Properties predicted by machine learning for real and hypothetical materials:

* HfTe2–ML PtSe2 interface: ML-r2SCAN+rVV10 energy per unit area to separate the interface into unrelaxed slabs 0.25 J/m²
* tetragonal YSc(AsO4)2 [I-4m2, tetragonal]: ML-HSE06 ε∞ 3.44
* SrF2 [P42/mnm], temperature: 300: ML-r2SCAN isotropic average of the lattice thermal conductivity tensor at 300 K without isotopic disorder (phonon Boltzmann equation, r2SCAN meta-GGA) 5.1 W m-1 K-1
* orthorhombic lanthanum(III) molybdate (La2Mo3O12) [Pba2, orthorhombic], Cl on the O site (Cl_O): ML-HSE06 (remark: further charges may be stable) ε(0/1-) − Ev 4.96 eV